Learned estimates of DFT results for real and hypothetical materials (not first-principles results).

Hg3MoN4 in Pnma / ML-r²SCAN / K_0: 69 GPa
SrAuAg in Pnma / ML-r²SCAN / K_0: 55 GPa
LiCrTe4W in P1 / ML-r²SCAN / K_0: 29.5 GPa
ZnAl4As4Te in Imm2 / ML-r²SCAN / K_0: 69 GPa
KNaPrTaO5 in P21/c / ML-r²SCAN / K_0: 78 GPa
SbCuIn in P63/mmc / ML-r²SCAN / K_0: 64 GPa
Ba6Ga2TeO12 in C2/m / ML-r2SCAN+rVV10 / K_0: 99 GPa
Ca2Hf7O16 in R-3 / ML-r²SCAN / K_0: 197 GPa
Hf2Ti3Mn8NbAl43 in P3m1 / ML-r²SCAN / K_0: 109 GPa
HfNiAuSi2 in I-4m2 / ML-r²SCAN / K_0: 176 GPa
KLi2BO3 in Pnma / ML-r2SCAN+rVV10 / K_0: 58 GPa
MnGaCr4S8 in F-43m / ML-r²SCAN / K_0: 87 GPa